Machine-learning estimates, not calculations

SiC, Cl_Si-V_Si pair [-1], 4H; surrogate r2SCAN; migration barrier 5.06 eV